N solute in Ru at 700 K by ML-r²SCAN -> Gibbs energy of GB segregation -1.12 eV